Machine-learning estimates, not calculations

| crystal | symmetry | case | theory | remark | result |
|---|---|---|---|---|---|
| monoclinic HfO2 | - | complex of B replacing a Hf atom and Be substituting for Hf | ML-predicted HSE06 | - | binding energy for B_Hf(0) + Be_Hf(0) → B_Hf–Be_Hf(0) 1.52 eV |
| 4H-SiC | P63mc | P on Si's site next to S on Si's site | surrogate HSE06 | shallow levels aren't counted | energy of the +3/+2 transition below the conduction band bottom 1.91 eV |